Surrogate-model predictions for materials that may not exist (not simulated directly):

At the ML-r2SCAN level, Sr3Mo on amorphous Al2O3 (remark: a learned potential made the glass; this method failed a lab check) shows an effective work function of 3.29 eV.
At the ML-r2SCAN level, monoclinic strontium pyroniobate (P21, #4) shows a hole effective mass mp* of 5.3 mₑ.
At the ML-PBEsol level, PbNb2O6 (Pbcn) shows an E_f of -2.45 eV per atom.
According to ML-HSE06 with spin–orbit coupling, the In0.75Ga0.25As0.875P0.125/CdS interface grown on InP(001) (remark: this method failed a lab check) has a barrier height for electrons going from In0.75Ga0.25As0.875P0.125 to CdS of 0.15 eV.
According to ML-r2SCAN+rVV10 with HSE06 band edges, S replacing Sb in hexagonal trirubidium antimonide (P63/mmc, #194) (remark: further charges may be stable) has a (+1/0) level relative to the valence band maximum of 0.59 eV.
According to ML-HSE06, amorphous Si13Ge13S74 (remark: a learned potential made the glass) has a predicted energy gap excluding band tails of 3.31 eV.
At the ML-r2SCAN level, hexagonal K3NaBeB12H16 (P63, #173) shows an optical dielectric constant of 2.59.
According to ML-r2SCAN+rVV10, Hf28.8Zr3.7Al1O66.5 glass (remark: a learned potential made the glass) has an E-modulus of 151 GPa.
At the ML-r2SCAN level, cubic Th3Pd3Sb4 (I-43d, #220) shows a total (electronic + ionic) dielectric constant of 33.0.
At the ML-r2SCAN with HSE06 band edges level, a Cu antisite on the Si site in orthorhombic SrCu2SiS4 (I222, #23) (remark: further charges may be stable) shows a (+1/0) level relative to the valence band maximum of 0.01 eV.
At the ML-r2SCAN+rVV10 level, R-3c InF3(01-12) on I-4 BPO4(100) (remark: this method failed a lab check) shows a work of separation of 1.10 J/m^2.
At the ML-r2SCAN+rVV10 with HSE06 band edges level, orthorhombic Na2S5 (011) on a cubic BP (110) substrate shows a barrier height for holes going from Na2S5 to BP of -0.37 eV.
At the ML-r2SCAN level, SrRuZnTi2 (P4/mmm) shows a predicted band-gap energy of 0.00 eV.
At the ML-r2SCAN+rVV10 level, C17H12O5 (I41/a) shows a hole effective mass mp* of 9.3 mₑ.
According to ML-r2SCAN with HSE06's shift, Y17.7Si14.2Zn6.5O61.5 glass (remark: a learned potential made the glass; this method failed a lab check) has a predicted optical band gap Eg from the Tauc plot of 5.44 eV.
According to ML-r2SCAN+rVV10 with HSE06 band edges, 1L-GaS on an Y (10-10) electrode (remark: this method failed a lab check) has an electron injection barrier of 1.68 eV.